{"compound": "tetragonal Fe4Zn3Cu intermetallic", "space_group": "I4/mmm", "method": "ML-DFT (r2SCAN)", "predicted band gap E_g [eV]": 0.0}